Estimates, from a fitted model

# ML-estimated enthalpy of formation ΔH_f [eV/atom]; ML-estimated θ_D [K]; ML-estimated bulk modulus [GPa]
PH4IO4, -1.31 240 17
RbSbO4, -1.29 273 49
Na2ZnTe2, -0.85 175 23
ClOF (R-3m), -0.32 176 12
Hf2Be4RuRh5, -0.72 395 220
RbBrO2F2, -1.16 184 15
TiNi2As, -0.66 316 160
K2Se0.2O0.8, -1.30 256 26
Hf2As, -0.92 264 140
LiCdN, -0.21 429 100
CoAsO4, -1.34 409 61
NW2, -0.18 405 380
Rb3P, -0.34 142 14
LuBi3, -0.42 121 55
HfAl12, -0.15 421 80
Ag2Cu(SiO3)2, -1.88 335 80
Ag3SbSO7, -1.10 240 69
Mg(NF3)2Br2, -1.30 186 11
Y5Si24, -0.22 493 90
Cu2Ni3S5, -0.42 314 90
NdHSe, -1.61 321 80
BrCl2Rb, -1.22 131 10
TmV5S14, -0.99 300 43
Cs2Yb2Ga6S13, -1.38 236 35